{"formula": "Sc3AsSe3", "sg": "I4132", "xc": "ML-DFT-r2SCAN", "G [GPa]": 42}
{"formula": "Mn2Pt5Zn", "sg": "P4/mmm", "xc": "ML-DFT-r2SCAN", "G [GPa]": 82}